ML-r²SCAN+rVV10 predicts that amorphous Ta0.75Hf0.14Zr0.11O2.375 (remark: a learned potential made the glass) has a Young's modulus of 101 GPa.
ML-r²SCAN+rVV10 predicts that amorphous B0.49Al0.22K0.17Si0.12O1.39 (remark: a learned potential made the glass) has a Young's modulus of 37 GPa.
ML-r²SCAN+rVV10 gives amorphous Ti0.66Zr0.34O2 (remark: a learned potential made the glass) a Young's modulus of 130 GPa.
ML-r²SCAN+rVV10 predicts that amorphous Zn0.76Ga0.17In0.07O1.12 (remark: a learned potential made the glass) has a Young's modulus of 93 GPa.
ML-DFT-r2SCAN predicts that amorphous Fe74Si15Nb11 (remark: a learned potential made the glass; the modulus is about 15% above a fully relaxed glass's) has a Young's modulus of 152 GPa.
ML-r²SCAN+rVV10 gives amorphous SiTaOxNy (Si:Ta = 96:4, O:N = 7:93) (remark: a learned potential made the glass) a Young's modulus of 245 GPa.
ML-r²SCAN+rVV10 predicts that amorphous Ge0.38As0.33Te0.29 (remark: a learned potential made the glass) has a Young's modulus of 34 GPa.
ML-r²SCAN+rVV10 gives amorphous Nb0.72Bi0.2Sn0.08O2.26 (remark: a learned potential made the glass) a Young's modulus of 67 GPa.
ML-r²SCAN+rVV10 gives amorphous SiAlSrOxNy (Si:Al:Sr = 58:33:9, O:N = 53:47) (remark: a learned potential made the glass) a Young's modulus of 150 GPa.
ML-DFT-r2SCAN gives amorphous Co0.58B0.42 (remark: a learned potential made the glass; the modulus is about 15% above a fully relaxed glass's) a Young's modulus of 226 GPa.
ML-r²SCAN+rVV10 predicts that amorphous As0.25Te0.37Se0.38 (remark: a learned potential made the glass) has a Young's modulus of 17 GPa.
ML-r²SCAN+rVV10 predicts that amorphous Zr65Hf21La14 oxynitride with 15% N (remark: a learned potential made the glass) has a Young's modulus of 132 GPa.
ML-r²SCAN+rVV10 gives amorphous Li0.63Y0.29Al0.08O0.87 (remark: a learned potential made the glass) a Young's modulus of 88 GPa.
ML-r²SCAN+rVV10 gives amorphous As0.23Te0.17Se0.6 (remark: a learned potential made the glass) a Young's modulus of 15 GPa.
ML-DFT-r2SCAN predicts that amorphous Co49B33Ca18 (remark: a learned potential made the glass; the modulus is about 15% above a fully relaxed glass's) has a Young's modulus of 109 GPa.
ML-r²SCAN+rVV10 gives amorphous Ge34Ga26S30Te10 (remark: a learned potential made the glass) a Young's modulus of 55 GPa.